Neural-network predictions for materials that may not exist (not first-principles results).

With ML-r2SCAN+rVV10, we obtain for rubidium cadmium fluoride (Rb$_{3}$Cd$_{2}$F$_{7}$) [I4/mmm, No. 139] an effective mass of electrons in the (001) plane of 0.48 m₀.
With ML-r2SCAN, we obtain for AgYGeTe$_{3}$ [R3m, No. 160] an effective mass of electrons in the (001) plane of 0.48 m₀.
Calculations on KInO2 [R-3m] with ML-r2SCAN yield an effective mass of electrons in the (001) plane of 0.30 m₀.
With ML-r2SCAN, we obtain for magnesium technetium hydride (Mg$_{4}$TcH$_{5}$) [I4/m, No. 87] an effective mass of electrons in the (001) plane of 0.98 m₀.
Calculations on Ca3ReH7 [P63/mmc] with ML-r2SCAN yield an effective mass of electrons in the (001) plane of 1.34 m₀.
Calculations on Fr$_{3}$Te$_{3}$As$_{2}$ [R$\bar{3}$m, No. 166] with ML-r2SCAN+rVV10 yield an effective mass of electrons in the (001) plane of 0.67 m₀.
With ML-r2SCAN+rVV10, we obtain for LaHI$_{2}$ [R3m, No. 160] an effective mass of electrons in the (001) plane of 1.16 m₀.
Calculations on potassium lithium thallium chloride (K$_{2}$LiTlCl$_{6}$) [R3, No. 146] with ML-r2SCAN+rVV10 yield an effective mass of electrons in the (001) plane of 0.98 m₀.
With ML-r2SCAN, we obtain for rubidium yttrium niobium oxide (Rb$_{2}$YNb$_{5}$O$_{15}$) [P4/mbm, No. 127] an effective mass of electrons in the (001) plane of 1.75 m₀.
With ML-r2SCAN, we obtain for Cs3KAg2H6 [P-3m1] an effective mass of electrons in the (001) plane of 0.82 m₀.
With ML-r2SCAN, we obtain for H$_{10}$N$_{3}$F [P$\bar{6}$m2, No. 187] an effective mass of electrons in the (001) plane of 0.55 m₀.
Calculations on CaSr$_{2}$Ge$_{3}$N$_{6}$ [I$\bar{4}$2d, No. 122] with ML-r2SCAN yield an effective mass of electrons in the (001) plane of 0.31 m₀.
Calculations on strontium metaantimonate [P$\bar{3}$1m, No. 162] with ML-r2SCAN yield an effective mass of electrons in the (001) plane of 0.38 m₀.
Calculations on rubidium zinc plutonium bromide (RbZn$_{2}$PuBr$_{8}$) [R$\bar{3}$, No. 148] with ML-r2SCAN+rVV10 yield an effective mass of electrons in the (001) plane of 29 m₀.
With ML-r2SCAN+rVV10, we obtain for Y$_{5}$BTe$_{8}$ [I$\bar{4}$, No. 82] an effective mass of electrons in the (001) plane of 0.90 m₀.
Calculations on Pa$_{5}$Se$_{6}$S$_{4}$Br$_{5}$O$_{40}$ [P$\bar{3}$m1, No. 164] with ML-r2SCAN yield an effective mass of electrons in the (001) plane of 33 m₀.
Calculations on Rb3Co2Br7 [I4/mmm] with ML-r2SCAN+rVV10 yield an effective mass of electrons in the (001) plane of 2.81 m₀.
With ML-r2SCAN+U, we obtain for TlCrSe$_{2}$O$_{8}$ [P$\bar{3}$, No. 147] an effective mass of electrons in the (001) plane of 3.2 m₀.
With ML-r2SCAN, we obtain for CsLi2PO4 [I-42m] an effective mass of electrons in the (001) plane of 0.52 m₀.
Calculations on gallium telluride (Ga$_{7}$Te$_{10}$) [R32, No. 155] with ML-r2SCAN yield an effective mass of electrons in the (001) plane of 1.65 m₀.
With ML-r2SCAN+rVV10, we obtain for Ra2HOBr [R3] an effective mass of electrons in the (001) plane of 0.51 m₀.
Calculations on YMgNbO6 [P-31c] with ML-r2SCAN yield an effective mass of electrons in the (001) plane of 2.51 m₀.
Calculations on sodium lanthanum neptunium sulfide (Na$_{4}$La$_{3}$NpS$_{8}$) [R$\bar{3}$m, No. 166] with ML-r2SCAN+rVV10 yield an effective mass of electrons in the (001) plane of 0.63 m₀.
Calculations on Cs$_{2}$CaSe$_{2}$O$_{6}$ [R$\bar{3}$m, No. 166] with ML-r2SCAN yield an effective mass of electrons in the (001) plane of 1.98 m₀.
Calculations on Cs2MgGeSe4 [I-42m] with ML-r2SCAN+rVV10 yield an effective mass of electrons in the (001) plane of 0.67 m₀.
Calculations on gallium molybdenum iron oxide (GaMoFeO$_{6}$) [P4$_{2}$nm, No. 102] with ML-r2SCAN yield an effective mass of electrons in the (001) plane of 2.00 m₀.
Calculations on Ge7H12Cl2 [P-6] with ML-r2SCAN yield an effective mass of electrons in the (001) plane of 1.93 m₀.
With ML-r2SCAN, we obtain for Fe$_{3}$Y$_{9}$Si$_{3}$Se$_{7}$S$_{14}$ [P6$_{3}$, No. 173] an effective mass of electrons in the (001) plane of 9.0 m₀.
With ML-r2SCAN, we obtain for Eu7H12Br2 [P-6] an effective mass of electrons in the (001) plane of 3.0 m₀.
Calculations on SrCuO2 [R-3m] with ML-r2SCAN yield an effective mass of electrons in the (001) plane of 4.1 m₀.
With ML-r2SCAN+rVV10, we obtain for HgTl$_{2}$Rb$_{2}$PCl$_{9}$ [I4mm, No. 107] an effective mass of electrons in the (001) plane of 1.41 m₀.
Calculations on lithium beryllium phosphate [I$\bar{4}$, No. 82] with ML-r2SCAN yield an effective mass of electrons in the (001) plane of 0.58 m₀.